Tc3Ni gate on HfO2 / ML-r²SCAN (remark: a learned potential made the glass) / unrelaxed work of separation: 2.39 J/m²
crystalline Os3Al on amorphous HfO2 with 7 O/nm² between them / ML-r²SCAN (remark: a learned potential made the glass) / unrelaxed work of separation: 2.64 J/m²
largely disordered TaAl gate on Al2O3, interfacial oxygen 4.5 nm⁻² / ML-r²SCAN (remark: a learned potential made the glass) / unrelaxed work of separation: 2.40 J/m²
AlTi on amorphous HfO2 with 2 O/nm² between them / ML-r²SCAN (remark: a learned potential made the glass) / unrelaxed work of separation: 3.04 J/m²
crystalline Zr3SrN4 on amorphous ZrO2 / ML-r²SCAN (remark: a learned potential made the glass) / unrelaxed work of separation: 2.49 J/m²
PbTa gate on HfSiO4 / ML-r²SCAN (remark: a learned potential made the glass) / unrelaxed work of separation: 0.15 J/m²
W3Al on amorphous Al2O3 with 7 O/nm² between them / ML-r²SCAN (remark: a learned potential made the glass) / unrelaxed work of separation: 2.14 J/m²
Pt3Ga gate on HfO2 / ML-r²SCAN (remark: a learned potential made the glass) / unrelaxed work of separation: 1.44 J/m²
Zr3Al on amorphous HfSiO4 with 2 O/nm² between them / ML-r²SCAN (remark: a learned potential made the glass) / unrelaxed work of separation: 2.42 J/m²
crystalline AgLu gate on ZrO2 / ML-r²SCAN (remark: a learned potential made the glass) / unrelaxed work of separation: 4.07 J/m²
crystalline Ti3PbN4 gate on HfSiO4 / ML-r²SCAN (remark: a learned potential made the glass) / unrelaxed work of separation: 0.96 J/m²
crystalline Ta3Ca gate on Al2O3 / ML-r²SCAN (remark: a learned potential made the glass) / unrelaxed work of separation: 3.54 J/m²
crystalline Re3ZrV4 gate on ZrO2 / ML-r²SCAN (remark: a learned potential made the glass) / unrelaxed work of separation: 3.86 J/m²
Zr3Ba gate on ZrO2 / ML-r²SCAN (remark: a learned potential made the glass) / unrelaxed work of separation: 2.83 J/m²
Ti gate on HfSiO4 / ML-r²SCAN (remark: a learned potential made the glass) / unrelaxed work of separation: 3.30 J/m²
crystalline PbC gate on HfSiO4 / ML-r²SCAN (remark: a learned potential made the glass) / unrelaxed work of separation: 0.53 J/m²
Bi3Pb gate on ZrO2 / ML-r²SCAN (remark: a learned potential made the glass) / unrelaxed work of separation: 0.23 J/m²
La3Ti gate on Al2O3, interfacial oxygen 4.5 nm⁻² / ML-r²SCAN (remark: a learned potential made the glass) / unrelaxed work of separation: 3.09 J/m²
W3Zr on amorphous SiO2 / ML-r²SCAN (remark: a learned potential made the glass) / unrelaxed work of separation: 2.41 J/m²
crystalline Zr3TaC4 on amorphous HfO2 with 2 O/nm² between them / ML-r²SCAN (remark: a learned potential made the glass) / unrelaxed work of separation: 3.28 J/m²
AuMg on amorphous HfSiO4 / ML-r²SCAN (remark: a learned potential made the glass) / unrelaxed work of separation: 1.37 J/m²
crystalline Mo3W on amorphous Al2O3 / ML-r²SCAN (remark: a learned potential made the glass) / unrelaxed work of separation: 2.14 J/m²
SbTa gate on Al2O3 / ML-r²SCAN (remark: a learned potential made the glass) / unrelaxed work of separation: 0.24 J/m²
Ir gate on HfSiO4 / ML-r²SCAN (remark: a learned potential made the glass) / unrelaxed work of separation: 0.90 J/m²